amorphous As47Al39La14 oxynitride with 5% N
functional: an ML model of a learned potential
density: 3.9 g/cm³